Estimated by a model fitted to DFT

Compound & Symmetry & Case & Functional & Remark & Result \\
\hline
2H-AlN & - & 1NN complex of the Ga_Al substitutional defect with a single Ga atom replacing N & ML-HSE06 & - & binding energy (positive if they attract) (Ga_Al(0) + Ga_N(0) → Ga_Al–Ga_N(0)) 0.32 eV \\
SiGe, ordered as zinc blende (the real alloy is random) & - & Pt_Si-Pt_Si complex & surrogate HSE06 & - & binding energy when E_F lies at the valence band's top 0.13 eV \\
C & Fd-3m & nearest-neighbor pair of a sodium interstitial and nitrogen on the carbon site & ML-HSE06 & - & fixed-charge binding energy (q = +1) 0.83 eV \\
β-Si3N4 & P63/m & As_N-Zn_Si pair & estimated HSE06 & shallow levels aren't counted & transition level above valence band (+3/+2) 0.51 eV \\
CaF2 & Fm-3m & Sn interstitial in the +4 charge state, fluorite-type & ML-predicted r2SCAN & - & migration barrier 2.68 eV \\
c-In2O3 & - & Ba_In-Cr_i pair & surrogate HSE06 & shallow levels aren't counted & +2/+1 level relative to the VBM 1.77 eV \\
polar orthorhombic HfO2 & Pca21 & Si on the Hf sublattice as a nearest neighbour of an extra Ni atom between lattice sites & ML-HSE06 & - & complex binding energy for total charge 0 1.31 eV \\
zinc-blende ZnS & - & +2 state of interstitial Sb atoms & ML-HSE06 & - & activation energy for migration 0.91 eV \\
rutile SnO2 & - & C_O-Si_Sn complex & ML-estimated HSE06 & shallow levels aren't counted & transition level above valence band (+6/+4) 1.07 eV \\
zinc-blende SiC & - & Cl-on-C substitution immediately neighbouring the F_i defect & ML-predicted HSE06 & shallow levels aren't counted & thermodynamic +2/+1 level above the valence band 1.84 eV \\
Hf0.5Zr0.5O2 in hafnia's polar orthorhombic form, with Hf and Zr in alternate (001) planes & - & 1NN complex of one Se atom in place of a host O atom with Sr occupying one Hf site & ML-estimated HSE06 & - & binding energy for E_F pinned at mid-gap 0.3 eV \\
monoclinic ZrO2 & - & Ga_Zr-Si_O pair & surrogate HSE06 & - & reaction energy gain for Ga_Zr(-1) + Si_O(-1) → Ga_Zr–Si_O(-2) 1.25 eV \\
zinc-blende GaP & F-43m & La_Ga-Sb_Ga pair & estimated HSE06 & shallow levels aren't counted & ε(+2/0) measured down from the conduction band edge 0.97 eV \\
wurtzite GaN & - & Mn_Ga substitutional defect with Sb at a site normally held by Ga as its nearest neighbour & estimated HSE06 & - & binding energy associated with Mn_Ga(0) + Sb_Ga(+2) → Mn_Ga–Sb_Ga(+2) 0.18 eV \\
hexagonal BN & - & Zr occupying one B site next to a single Cu interstitial & ML-predicted HSE06 & - & defect-pair binding energy for Zr_B(+1) + Cu_i(+2) → Zr_B–Cu_i(+3) -0.84 eV \\
quartz-type GeO2 & - & Li on Ge's site next to interstitial Fe & surrogate HSE06 & shallow levels aren't counted & energy of the -1/-2 transition above the valence band top 3.68 eV \\
BAs & - & interstitial Hf atom, q = +3, zinc-blende & ML-HSE06 & - & rate-limiting migration barrier 2.58 eV \\
rock-salt MgO & - & Mg-site Y with an adjacent Mg vacancy with charge -1 & surrogate HSE06 & - & rate-limiting migration barrier 2.78 eV \\
Y2O3 & - & Na(i) carrying total charge +1, bixbyite & surrogate r2SCAN & - & kinetic barrier to long-range diffusion 1.27 eV \\
wurtzite BeO & P63mc & substitutional Ta on the Be site with an empty Be lattice site as its nearest neighbour & surrogate HSE06 & shallow levels aren't counted & +3/+2 ionization level above the VBM 0.04 eV \\
diamond cubic Si & Fd-3m & interstitial Cr atom immediately neighbouring the V_Si defect & ML-predicted HSE06 & - & binding energy at E_F = the valence band's top 1.76 eV \\
β-Ga2O3 & C2/m & nearest-neighbor pair of interstitial C and substitutional Li on the Ga sublattice & surrogate HSE06 & - & energy released by the reaction Li_Ga(+1) + C_i(+2) → Li_Ga–C_i(+3) 2.17 eV \\
zinc-blende ZnSe & F-43m & nearest-neighbour configuration of the Ge-on-Zn substitution and a single Li atom replacing Zn & ML-estimated HSE06 & - & defect-pair binding energy for Ge_Zn(0) + Li_Zn(-1) → Ge_Zn–Li_Zn(-1) 0.14 eV \\
α-Al2O3 & - & single Ti atom replacing Al as a nearest neighbour of Be occupying one Al site & ML-predicted HSE06 & - & association energy for Be_Al(-1) + Ti_Al(0) → Be_Al–Ti_Al(-1) 0.21 eV \\
hexagonal La2O3 & - & complex of Be substituting for La and W replacing a La atom & ML-estimated HSE06 & shallow levels aren't counted & -1/-2 level, VBM-referenced 4.57 eV \\
hafnon, HfSiO4 & - & Ba at a Hf site paired with substitutional Y on the Hf sublattice & ML-estimated HSE06 & shallow levels aren't counted & ε(+1/0) measured down from the conduction band edge 6.89 eV \\
zinc-blende InP & - & nearest-neighbor pair of gallium substituting for indium and aluminum replacing an indium atom & ML-predicted HSE06 & - & binding energy with pair and constituents neutral -0.04 eV \\
Cu2O & Pn-3m & migration of interstitial Co, cuprite, charge +1 & estimated r2SCAN & - & migration enthalpy 0.44 eV \\
cubic GaAs & - & substitutional Te on the As site in the first coordination shell of K at an interstitial site & estimated HSE06 & - & E_B (neutral) -0.2 eV \\
In0.5Ga0.5As, with In and Ga in alternate (001) planes (the real alloy is mostly random) & - & Mg_Ga substitutional defect and a single S atom replacing As on neighbouring sites & surrogate HSE06 & - & E_B (neutral) 1.36 eV \\
Ge-I & - & complex of phosphorus in place of one germanium atom and a rhenium atom occupying a germanium site & ML-estimated HSE06 & shallow levels aren't counted & transition level above valence band (+2/+1) 0.33 eV \\
anatase titania & - & copper interstitial defect neighboring a vanadium interstitial defect & ML-predicted HSE06 & - & complex binding energy (Cu_{i}^{2+} + vanadium_{i}^{3+} → (Cu_{i}–vanadium_{i})^{5+}, positive if bound) -0.39 eV \\